Estimates, from a fitted model

# ML-estimated hardness [GPa]; ML-estimated maximum zone-centre phonon frequency [cm⁻¹]; ML-estimated linear expansion coefficient [10⁻⁶/K]; ML-estimated total thermal conductivity [W/(m K)]
Ga2Hf5N3 (R-3m), 5.0 540 8.2 13.9
B4 Mn1 Y1, 22.9 890 7.9 16.0
Co1 V2, 7.3 340 9.3 16.7
B6 Ta1, 25.6 1100 4.9 35.4
Hf3 Os2 Si3, 12.2 420 8.0 9.9
Co1.8Mo0.2FeGe, 6.1 280 11.0 28.3
O12 Yb1, 2.13 1500 23.7 1.74
Al4 N4 Si1, 17.7 830 4.2 18.7